Neural-network predictions (not calculations):

Q: What does ML-r²SCAN with HSE06 band edges give for C on O's site in BPO4 (I-4) (remark: further charges may be stable)?
A: The charge-state transition level (+1/0) referenced to the VBM is 3.07 eV.

Task: estimate the ML-DD-RSH-CAM result for Cu in an interstitial position in elemental silicon (Si) (Fd-3m, No. 227) (remark: further charges may be stable).
Answer: charge-state transition level (+1/0) referenced to the VBM 1.07 eV